Estimated by a model fitted to DFT

[surrogate HSE06] monoclinic HfO2, complex of Te at an O site and an extra, interstitial H atom (remark: shallow levels aren't counted): +5/+3 ionization level above the VBM = 1.05 eV
[estimated HSE06] zinc-blende GaAs, La on Ga's site next to Si on Ga's site: E_B (neutral) = 0.13 eV
[ML-predicted HSE06] wurtzite GaN, Hf on Ga's site next to interstitial Na: binding energy evaluated at mid-gap = -0.38 eV
[ML-predicted HSE06] 4H-SiC [P63mc], substitutional P on the C sublattice beside Ge on the C site: pair binding energy at total charge +1 = -0.13 eV
[surrogate HSE06] bixbyite In2O3, substitutional Al on the In sublattice next to C on the In site: binding energy of the neutral pair = 0.4 eV
[ML-estimated HSE06] bulk hexagonal BN, Ba on B's site next to Nb on B's site: stabilization energy of the pair in Ba_B(0) + Nb_B(+1) → Ba_B–Nb_B(+1) = 2.43 eV
[ML-predicted HSE06] silicon, Ag_Si-B_Si pair (remark: shallow levels aren't counted): (0/-1) level measured from the valence band maximum = 0.54 eV
[ML-estimated HSE06] corundum (Al2O3), nearest-neighbor pair of zinc on the aluminum site and barium on the aluminum site (remark: shallow levels aren't counted): location of ε(-1/-2) above the valence band edge = 2.38 eV
[ML-predicted HSE06] rutile SnO2, Zr on the Sn site next to interstitial F (remark: shallow levels aren't counted): +1/0 transition level relative to the CBM (downward) = 2.44 eV
[estimated HSE06] germanium, Bi_Ge-Cu_i complex: association energy for Bi_Ge(+1) + Cu_i(+1) + 2 e⁻ → Bi_Ge–Cu_i(0) = -0.04 eV
[ML-HSE06] hexagonal La2O3, C at a site normally held by La as a nearest neighbour of C occupying one La site: binding energy of the +2 complex = 1.2 eV
[estimated HSE06] zircon, ZrSiO4, interstitial Cr atom paired with one H atom in an interstitial position at nearest-neighbour distance: association energy for Cr_i(+1) + H_i(+1) → Cr_i–H_i(+2) = -0.15 eV
[ML-HSE06] rock-salt MgO, substitutional beryllium on the magnesium sublattice next to a Na_i interstitial (remark: shallow levels aren't counted): energy of the +1/0 transition above the valence band top = 5.71 eV
[surrogate r2SCAN] ZrO2 [P21/c], migration of interstitial N, monoclinic, charge -1: migration barrier = 1.88 eV
[surrogate HSE06] HfZrO4 [Pc], Sr_Hf-W_Hf complex, an ordered alloy (remark: shallow levels aren't counted): -1/-2 level relative to the VBM = 3.86 eV
[surrogate HSE06] rhombohedral LaAlO3 [R-3c], single N atom replacing O as a nearest neighbour of Be at a site normally held by La: complex binding energy for total charge +3 = 2.28 eV
[ML-HSE06] β-Si3N4, Zr on the Si sublattice with the C_N substitutional defect as its nearest neighbour: binding energy of the neutral pair = -0.44 eV
[estimated HSE06] ZB InP, Zr atom occupying an In site beside a Ta atom occupying an In site: complex binding energy for total charge +1 = 0.11 eV
[estimated HSE06] TiO2, interstitial Cr, q = +6, rutile: activation energy for migration = 1.1 eV
[estimated r2SCAN] GaP [F-43m], interstitially diffusing Si [+4], zinc-blende: kinetic barrier to long-range diffusion = 1.97 eV
[ML-estimated HSE06] β-Ga2O3, Cl-on-O substitution and the Ni_i defect side by side: binding energy of the complex formed via Cl_O(+1) + Ni_i(0) → Cl_O–Ni_i(+1) = 0.08 eV
[ML-predicted HSE06] fluorite CeO2, nearest-neighbor pair of an extra, interstitial Co atom and Zr in place of one Ce atom: fixed-charge binding energy (q = -1) = 0.6 eV
[ML-estimated HSE06] α-quartz SiO2, Cu interstitial as a nearest neighbour of Na at an interstitial site: binding energy when E_F lies at the valence band's top = -1.44 eV
[ML-HSE06] C [Fd-3m], complex of substitutional Be on the C sublattice and Pd at a C site: fixed-charge binding energy for Be_C(-1) + Pd_C(0) → Be_C–Pd_C(-1) = 4 eV